Surrogate-model predictions

With estimated r2SCAN+rVV10, we obtain for a Ti5Te4(110) (I4/m)/FePt(101) (P4/mmm) stack a work per unit area to separate the interface into two free surfaces of 1.78 J/m².
Calculations on a Co(110) (Fm-3m)/PdGa(110) (P213) stack with estimated r2SCAN+rVV10 yield a work per unit area to separate the interface into two free surfaces of 3.61 J/m².
Calculations on a PbBi2S4(001) (Pnma)/SiO2(100) (P41212) stack with estimated r2SCAN+rVV10 yield a work per unit area to separate the interface into two free surfaces of 1.79 J/m².
Calculations on a FePt(001) (P4/mmm)/RbSmO2(10-11) (R-3m) stack with estimated r2SCAN+rVV10 (remark: this method failed a lab check: work of separation) yield a work per unit area to separate the interface into two free surfaces of 0.75 J/m².